crystalline W3Cd on amorphous Al2O3 was studied in ML-r²SCAN (remark: a learned potential made the glass; this method failed a lab check), where its gate electrode EWF equals 4.25 eV. PtSc on amorphous HfSiO4 with 7 O/nm² between them was studied in ML-r²SCAN (remark: a learned potential made the glass; this method failed a lab check), where its gate electrode EWF equals 4.27 eV. Within ML-r²SCAN, crystalline AuCu on amorphous ZrO2 with 4.5 O/nm² between them (remark: a learned potential made the glass; this method failed a lab check) is found to have a gate electrode EWF of 5.88 eV. Within ML-r²SCAN, HfO2 with a Fe3Tc overlayer (remark: a learned potential made the glass; this method failed a lab check) is found to have a gate electrode EWF of 4.19 eV. SiO2 with a La3Ti overlayer was studied in ML-r²SCAN (remark: a learned potential made the glass; this method failed a lab check), where its gate electrode EWF equals 3.13 eV. Within ML-r²SCAN, ZrO2 with a crystalline HfZrN2 overlayer (remark: a learned potential made the glass; this method failed a lab check) is found to have a gate electrode EWF of 3.63 eV. Within ML-r²SCAN, HfO2 with a BeZr overlayer, with 7 O/nm² at the interface (remark: a learned potential made the glass; this method failed a lab check) is found to have a gate electrode EWF of 3.53 eV. Within ML-r²SCAN, Al2O3 with a Cu3W overlayer (remark: a learned potential made the glass; this method failed a lab check) is found to have a gate electrode EWF of 4.04 eV. Within ML-r²SCAN, ZrO2 with a crystalline NbTaN2 overlayer (remark: a learned potential made the glass; this method failed a lab check) is found to have a gate electrode EWF of 3.89 eV. La3Ti on amorphous ZrO2 with 4.5 O/nm² between them was studied in ML-r²SCAN (remark: a learned potential made the glass; this method failed a lab check), where its gate electrode EWF equals 3.50 eV. Within ML-r²SCAN, ZrO2 with a crystalline W3YN4 overlayer (remark: a learned potential made the glass; this method failed a lab check) is found to have a gate electrode EWF of 3.80 eV. Within ML-r²SCAN, SiO2 with a SbW overlayer (remark: a learned potential made the glass; this method failed a lab check) is found to have a gate electrode EWF of 4.40 eV.